These calculated values have been blurred a little, so none is exact

- GaN, complex formed by substitutional aluminum on the gallium site and substitutional lithium on the gallium site: approximate HSE06 pair binding energy for Al_{Ga}^{0} + Li_{Ga}^{2-} -> (Al_{Ga}–Li_{Ga})^{2-} (energy released on pairing) 0.06 eV
- bixbyite Sc2O3, complex formed by substitutional nitrogen on the oxygen site and a vacancy on the oxygen sublattice: approximate HSE06 pair binding energy for N_{O}^{0} + V_{O}^{2+} -> (N_{O}–V_{O})^{2+} (energy released on pairing) 0.28 eV
- monoclinic HfO2, complex formed by substitutional tin on the hafnium site and copper at an interstitial site: approximate HSE06 trap level Et − Ev (2+/+) 2.05 eV
- monoclinic ZrO2, complex formed by substitutional niobium on the zirconium site and substitutional scandium on the zirconium site: approximate HSE06 pair binding energy for neutral pair from neutral constituents (energy released on pairing) 3.37 eV
- corundum (Al2O3), complex formed by substitutional fluorine on the oxygen site and substitutional germanium on the aluminum site: approximate HSE06 (remark: some electrons of F_O–Ge_Al(-3) may be the host's own) trap level Et − Ev (0/3-) 6.77 eV
- ZrHfO4 in Pc, #7, complex formed by substitutional gallium on the hafnium site and substitutional tungsten on the hafnium site, atomically ordered alloy: approximate HSE06 (remark: a level of Ga_Hf–W_Hf may be missing) trap level Et − Ev (0/-) 3.21 eV
- AlN, complex formed by substitutional gallium on the aluminum site and substitutional zinc on the aluminum site: approximate HSE06 trap level Et − Ev (+/0) 0.14 eV
- 4H-SiC in P63mc, Ga on Si's site next to Ti on Si's site: approximate HSE06 pair binding energy for Ga_{Si}^{0} + Ti_{Si}^{0} -> (Ga_{Si}–Ti_{Si})^{0} (energy released on pairing) 0.51 eV